Approximate values: calculated results with some random noise added.

The approximate r2SCAN value of the ΔE_m for migration in the (0 0 1) plane for Ru_i migration in hexagonal BN (charge state +2) is 2.7 eV.
Turning to He_i migration in rutile GeO2 (charge state 0), the approximate HSE06 E_m along [0 0 1] amounts to about 0.1 eV.
For vacancy-assisted diffusion of substitutional As on P sites in InP (charge state -1), the migration energy (E_m) for three-dimensional transport expected from approximate HSE06 is 1.9 eV.
In approximate HSE06, the ΔE_m for migration in the (0 0 1) plane associated with Br_i migration in tetragonal SnO (charge state +1) is about 1.08 eV.
Evaluating the E_m along [0 1 0] for Sn_i migration in β-Ga2O3 (charge state +2) with approximate r2SCAN gives about 1.0 eV.
As for Sn migration by the vacancy mechanism in GaSb (F-43m, zinc-blende, on Ga's site, paired with a vacancy of Ga, charge -2), the migration energy (E_m) for three-dimensional transport with approximate HSE06 comes out at about 2.1 eV.
This section concerns Cr migration by the interstitial mechanism in ZnTe (F-43m, zinc-blende, charge +1, unpaired electrons: 5), whose migration energy (E_m) for three-dimensional transport in approximate HSE06 is about 0.4 eV.
